Predictions of a model fitted to DFT for real and hypothetical materials (not first-principles results)

Within ML-DFT-r2SCAN, GaSiZn (F4̄3m) is found to have a √⟨v_F²⟩ of 13.4 ×10⁵ m/s.

Within ML-DFT-r2SCAN, LaZrRu (Cmcm) is found to have a √⟨v_F²⟩ of 3.76 ×10⁵ m/s.

CaGaGe₂Rh (I4̄m2) was studied in ML-DFT-r2SCAN, where its √⟨v_F²⟩ equals 5.58 ×10⁵ m/s.

Within ML-DFT-r2SCAN, AuCa₃Ni₈ (R3m) is found to have a √⟨v_F²⟩ of 2.49 ×10⁵ m/s.

Within ML-DFT-r2SCAN, CrTa₂Zn₉ (P4/mmm) is found to have a √⟨v_F²⟩ of 5.04 ×10⁵ m/s.

AuYZn (P6̄m2) was studied in ML-DFT-r2SCAN, where its √⟨v_F²⟩ equals 6.04 ×10⁵ m/s.

Ca₃Ge₄La₂ (C2/m) was studied in ML-DFT-r2SCAN, where its √⟨v_F²⟩ equals 2.73 ×10⁵ m/s.

Sc16Zn4FeTc (I4mm) was studied in ML-DFT-r2SCAN, where its √⟨v_F²⟩ equals 1.56 ×10⁵ m/s.

Al₂NiSi₂ (Immm) was studied in ML-DFT-r2SCAN, where its √⟨v_F²⟩ equals 8.9 ×10⁵ m/s.

La₇OsS₅ (Cmc2₁) was studied in ML-DFT-r2SCAN, where its √⟨v_F²⟩ equals 2.43 ×10⁵ m/s.

Within ML-DFT-r2SCAN, InPd₅ (P6̄2m) is found to have a √⟨v_F²⟩ of 4.24 ×10⁵ m/s.

Within ML-DFT-r2SCAN, AgAsRh (Pnna) is found to have a √⟨v_F²⟩ of 5.15 ×10⁵ m/s.

Ag₂CrGeHgTe₅ (P4mm) was studied in ML-r2SCAN+rVV10, where its √⟨v_F²⟩ equals 4.26 ×10⁵ m/s.

Ca₃Tc₄Y₅ (P1̄) was studied in ML-DFT-r2SCAN, where its √⟨v_F²⟩ equals 2.24 ×10⁵ m/s.

Au₂FeMn₂MoP₃ (P3₁21) was studied in ML-DFT-r2SCAN, where its √⟨v_F²⟩ equals 2.50 ×10⁵ m/s.

Within ML-DFT-r2SCAN, GePd₂Ti (P4/mmm) is found to have a √⟨v_F²⟩ of 4.15 ×10⁵ m/s.

Within ML-DFT-r2SCAN, Cu3Pd4Ga2 (C2/m) is found to have a √⟨v_F²⟩ of 8.3 ×10⁵ m/s.

Within ML-DFT-r2SCAN, CoGa₂Y (Cmmm) is found to have a √⟨v_F²⟩ of 2.55 ×10⁵ m/s.

Within ML-DFT-r2SCAN, MnPoS₄Zn (Imma) is found to have a √⟨v_F²⟩ of 3.15 ×10⁵ m/s.

Within ML-DFT-r2SCAN, AgBa₅Pd₂ (I4/mcm) is found to have a √⟨v_F²⟩ of 2.60 ×10⁵ m/s.

Within ML-DFT-r2SCAN, AlAg5Ga (P4/mmm) is found to have a √⟨v_F²⟩ of 11.2 ×10⁵ m/s.

Within ML-DFT-r2SCAN, CaGaIn₇La₄Sc₃ (P4/mmm) is found to have a √⟨v_F²⟩ of 3.77 ×10⁵ m/s.

Within ML-DFT-r2SCAN, Ca₃GeIn₃OsPt (P6̄) is found to have a √⟨v_F²⟩ of 3.62 ×10⁵ m/s.

V4SbSe8 (F-43m) was studied in ML-DFT-r2SCAN, where its √⟨v_F²⟩ equals 1.98 ×10⁵ m/s.